Estimates, from a fitted model

For each compound: ML-estimated highest optical phonon frequency [wavenumbers]; ML-estimated bulk modulus [GPa]; ML-estimated formation enthalpy [eV atom⁻¹]
Mn2SnSe4: 225 43.9 -0.67
Ba5In2As6: 205 39.5 -1.05
In2CoSe4: 248 36.7 -0.56
PdMn0.09Al2.91: 383 123 -0.51
Cr0.4CoS1.6O4: 1048 53 -1.43
Zr4Ti2O: 485 123 -0.92
RbPS3: 595 12.2 -0.83
P2_12_12_1 AsNCl2: 1038 9.4 -0.29